Predictions of a model fitted to DFT for possibly hypothetical materials (not simulated directly).

Q: What does ML-r2SCAN+rVV10 with HSE06 band edges give for a bcc Mo(111)/cubic MgAl2O4(111) Schottky contact (remark: this method failed a lab check)?
A: The E_c − E_F at the interface is 2.52 eV.

Task: estimate the ML-r2SCAN+rVV10 with HSE06 band edges result for a cubic RhSi(100)/cubic CaO(100) Schottky contact (remark: this method failed a lab check).
Answer: E_c − E_F at the interface 2.18 eV

Task: estimate the ML-r2SCAN+rVV10 with HSE06 band edges result for a hexagonal YGa2(0001)/hexagonal AlN(10-10) Schottky contact (remark: this method failed a lab check).
Answer: E_c − E_F at the interface 2.35 eV

Task: estimate the ML-r2SCAN+rVV10 with HSE06 band edges result for a CrB-type TaB(111)/orthorhombic Sb2Se3(100) Schottky contact (remark: this method failed a lab check).
Answer: E_c − E_F at the interface 0.60 eV

Q: What does ML-r2SCAN+rVV10 with HSE06 band edges give for Pm-3m HoTl(100) on Fm-3m KF(100), fit 2 (remark: this method failed a lab check; 4f levels left out)?
A: The E_c − E_F at the interface is 0.35 eV.

Task: estimate the ML-r2SCAN+rVV10 with HSE06 band edges result for a rhombohedral LaCuO3(01-12)/tetragonal Ba4As2O(001) Schottky contact (remark: this method failed a lab check).
Answer: E_c − E_F at the interface 1.04 eV

Task: estimate the ML-r2SCAN+rVV10 with HSE06 band edges result for Cmcm TiSi2(001) on Cmcm AgCuS(010) (remark: this method failed a lab check).
Answer: E_c − E_F at the interface 0.47 eV

Q: What does ML-r2SCAN+rVV10 with HSE06 band edges give for Fm-3m ErSb(100) on P-1 HfZrO4(101) [baddeleyite (-101)] (remark: this method failed a lab check; 4f levels left out)?
A: The E_c − E_F at the interface is 1.16 eV.

Q: What does ML-r2SCAN+rVV10 with HSE06 band edges give for a fcc Ag(110)/cubic BaO(100) Schottky contact (remark: this method failed a lab check)?
A: The E_c − E_F at the interface is 1.15 eV.

Task: estimate the ML-r2SCAN+rVV10 with HSE06 band edges result for a monoclinic TaTe2(20-1)/β-BaB2O4(11-20) Schottky contact (remark: this method failed a lab check).
Answer: E_c − E_F at the interface 4.40 eV

Q: What does ML-r2SCAN+rVV10 with HSE06 band edges give for Immm Nb3B4(101) on Pnma GdScO3(110) (remark: this method failed a lab check; 4f levels left out)?
A: The E_c − E_F at the interface is 2.48 eV.

Task: estimate the ML-r2SCAN+rVV10 with HSE06 band edges result for a cubic CoGa(111)/rhombohedral Bi2Te3(0001) Schottky contact (remark: this method failed a lab check).
Answer: E_c − E_F at the interface -0.62 eV

Task: estimate the ML-r2SCAN+rVV10 with HSE06 band edges result for an orthorhombic PtSi(011)/cubic HfO2(111) Schottky contact, coincidence cell 2 (remark: this method failed a lab check).
Answer: E_c − E_F at the interface 1.45 eV

Task: estimate the ML-r2SCAN+rVV10 with HSE06 band edges result for I4/mcm Ta2Ni(110) on P21 HfZrO4(001) [ferroelectric hafnia (100)], fit 2 (remark: this method failed a lab check).
Answer: E_c − E_F at the interface 1.33 eV

Task: estimate the ML-r2SCAN+rVV10 with HSE06 band edges result for a delafossite PtCoO2(0001)/rhombohedral CaSnF6(01-12) Schottky contact (remark: this method failed a lab check).
Answer: E_c − E_F at the interface 1.62 eV

Task: estimate the ML-r2SCAN+rVV10 with HSE06 band edges result for Fm-3m Pd(110) on P63mc CdSe(10-10) (remark: this method failed a lab check).
Answer: E_c − E_F at the interface 0.25 eV

Q: What does ML-r2SCAN+rVV10 with HSE06 band edges give for Pnnm NiSb2(010) on I-42d AgInS2(101) (remark: this method failed a lab check)?
A: The E_c − E_F at the interface is 0.36 eV.

Task: estimate the ML-r2SCAN+rVV10 with HSE06 band edges result for P-3m1 Ti2O(0001) on Pcca BiGaO3(001) (remark: this method failed a lab check).
Answer: E_c − E_F at the interface 0.73 eV

Task: estimate the ML-r2SCAN+rVV10 with HSE06 band edges result for Fm-3m HfN(100) on Cmc21 Si2N2O(010) (remark: this method failed a lab check).
Answer: E_c − E_F at the interface 3.46 eV

Task: estimate the ML-r2SCAN+rVV10 with HSE06 band edges result for an orthorhombic Fe3C(010)/orthorhombic Ca2SnO4(101) Schottky contact (remark: this method failed a lab check).
Answer: E_c − E_F at the interface 0.91 eV

Task: estimate the ML-r2SCAN+rVV10 with HSE06 band edges result for a hcp Tl(0001)/tetragonal Pb2ZrTiO6(100) [perovskite (110)] Schottky contact (remark: this method failed a lab check).
Answer: E_c − E_F at the interface 0.75 eV

Task: estimate the ML-r2SCAN+rVV10 with HSE06 band edges result for a hexagonal V2AlC(0001)/trigonal La2O2S(0001) Schottky contact (remark: this method failed a lab check).
Answer: E_c − E_F at the interface 0.65 eV

Q: What does ML-r2SCAN+rVV10 with HSE06 band edges give for a fcc Ag(100)/perovskite GdGaO3(100) Schottky contact (remark: this method failed a lab check; 4f levels left out)?
A: The E_c − E_F at the interface is 2.08 eV.

Task: estimate the ML-r2SCAN+rVV10 with HSE06 band edges result for a hexagonal Ti2GaC(0001)/monoclinic Ta2O5(100) Schottky contact (remark: this method failed a lab check).
Answer: E_c − E_F at the interface 0.48 eV

Task: estimate the ML-r2SCAN+rVV10 with HSE06 band edges result for P21/c MoO2(10-1) on R-3m Bi2Te2S(0001), fit 2 (remark: this method failed a lab check).
Answer: E_c − E_F at the interface -0.11 eV

Task: estimate the ML-r2SCAN+rVV10 with HSE06 band edges result for a rhombohedral Bi(01-12)/hexagonal MoTe2(0001) Schottky contact (remark: this method failed a lab check).
Answer: E_c − E_F at the interface 0.30 eV

Q: What does ML-r2SCAN+rVV10 with HSE06 band edges give for a C15 PrMg2(100)/cubic AlP(110) Schottky contact (remark: this method failed a lab check; 4f levels left out)?
A: The E_c − E_F at the interface is 0.57 eV.

Q: What does ML-r2SCAN+rVV10 with HSE06 band edges give for a cubic NbC(100)/wurtz-stannite AgCd2GaS4(100) Schottky contact (remark: this method failed a lab check)?
A: The E_c − E_F at the interface is 0.59 eV.

Q: What does ML-r2SCAN+rVV10 with HSE06 band edges give for a TaN(10-10) [P-62m]/tetragonal BaCu2O2(100) Schottky contact (remark: this method failed a lab check)?
A: The E_c − E_F at the interface is 0.53 eV.

Q: What does ML-r2SCAN+rVV10 with HSE06 band edges give for a L12 Ni3Si(100)/orthorhombic SrH2(001) Schottky contact (remark: this method failed a lab check)?
A: The E_c − E_F at the interface is 0.97 eV.

Task: estimate the ML-r2SCAN+rVV10 with HSE06 band edges result for a bcc K(100)/loellingite FeAs2(101) Schottky contact (remark: this method failed a lab check).
Answer: E_c − E_F at the interface 0.92 eV

Q: What does ML-r2SCAN+rVV10 with HSE06 band edges give for Fd-3m LiGa(100) on Ibam SiS2(100) (remark: this method failed a lab check)?
A: The E_c − E_F at the interface is 0.55 eV.